# Surrogate-model predictions for possibly hypothetical materials

According to ML-r²SCAN+rVV10, I4/mmm ZrAl3(001) on P4/nmm LaSF(001) (remark: this method failed a lab check) has a work of separation (WoS) of 1.3 J m-2.

According to ML-r²SCAN+rVV10, a PbS(111) [Fm-3m]/CaZn2P2(0001) [P-3m1] junction (remark: this method failed a lab check) has a work of separation (WoS) of 0.5 J m-2.